Q: What does ML-r²SCAN give for a (331) slab of orthorhombic Cr2TiGeSe6 (Fdd2)?
A: The ionization potential is 5.31 eV.

Q: What does ML-r²SCAN+U+rVV10 give for a (110) slab of orthorhombic Rb8Sr7MgN20 (Pna21)?
A: The ionization potential is 1.99 eV.

Q: What does ML-r²SCAN+rVV10 give for a (10-1) slab of monoclinic Cd2Al2S5 (C2)?
A: The ionization potential is 6.67 eV.

Q: What does ML-r²SCAN+rVV10 give for a (11-20) slab of trigonal ordered Ga0.75Al0.25Se (P3m1)?
A: The ionization potential is 5.57 eV.